Surrogate-model predictions

4H-SiC, niobium–hydrogen defect pair (Nb_Si–H_i); ML-predicted HSE06 hybrid DFT; binding energy (neutral pair from neutral constituents, positive if bound): 2.1 eV
monoclinic HfO2 [P21/c], Y on Hf's site next to interstitial Na; ML-HSE06 hybrid DFT; binding energy (Y_Hf^{0} + Na_i^{+1} → (Y_Hf-Na_i)^{+1}, positive if bound): 0.14 eV